Approximate values: calculated results with some random noise added.

The value we adopt for the approximate HSE06 + spin-orbit coupling CBM of InP relative to In0.875Al0.125As of Al0.125In0.875As/InP grown on InAs0.0625P0.9375(001) is 0.27 eV.
For reference, the approximate r²SCAN (VASP, relaxed) bulk-to-site segregation energy for substitutional As on Si site 1 of plane 5, with 4 Si nearest neighbors, in sample 3 of an amorphous Pt0.50Si0.50 contact to Si is -0.68 eV.
Turning to Cl as an interstitial at the interface of GaAs on Ge(110) (1.46×10¹⁴ per cm²), the approximate HSE06 interfacial segregation energy (Ge bulk reference) amounts to -0.3 eV.
Result for Al0.5In0.5P/Al0.6875In0.3125As grown on In0.5Al0.5P(001), approximate HSE06 + spin-orbit coupling level, VBM of In0.5Al0.5P relative to In0.3125Al0.6875As: -0.77 eV.
Estimated migration barrier height along [0 0 1] for tin hopping between interstitial positions in θ-aluminum(III) oxide (charge state +4) (remark: r2SCAN's barrier changed by +0.51 eV from the smaller supercell to the larger, so it may not be converged in the cell's size; In r2SCAN a form with the displaced host atom further from the guest, or the host further rearranged, lies up to 0.4 eV below the lowest compact form; The r2SCAN search in 100 sites also met a path whose top is at only about 1.6 eV) (approximate HSE06): about 2.05 eV.
The VBM of NdNbO4 relative to La2SiO5 for a M-NdNbO4(22-1)/monoclinic La2SiO5(100) heterostructure (remark: 4f levels left out), according to approximate r²SCAN+rVV10 with HSE06 band edges, is -0.3 eV.
Note that the approximate HSE06 Eb (neutral defects, > 0 is attractive) for a Te(As)-Te(As) pair in CuAu-type As2GaIn (alloy in an ordered configuration) is about -0.94 eV.
Density functional theory with approximate HSE06 + spin-orbit coupling puts the bulk-to-site segregation energy for substitutional Sb on Si site 1 of plane 3, with 4 Si nearest neighbors, in sample 2 of an amorphous Co0.50Si0.50 contact to Si at -0.78 eV.
Modelling Ga for Si in plane 4 (site 1, with 4 Si as neighbours) at a contact of amorphous Ti0.33Si0.67 on Si, sample 1 with approximate r²SCAN (VASP, unrelaxed), one finds that the electron SBH shift is about 0.54 eV.
This section concerns a Na(Sr)-Al(Ti) pair in tetragonal strontium titanium trioxide (remark: sensitive to the host's soft mode; the perfect host can distort, which the reference lacks), whose metastable (−/2−) CTL below the CBM in approximate HSE06 is about 2.68 eV.
When cubic Ta3Al2C(100)/orthorhombic Si2CN4(100) (remark: this method failed a lab check: work of separation) is treated with approximate r²SCAN+rVV10, the work of separation is about 2.07 J/m^2.
For the CBM of AlAs relative to In0.4375Al0.5625P of Al0.5625In0.4375P/AlAs grown on AlAs(001), approximate HSE06 + spin-orbit coupling yields -0.2 eV.
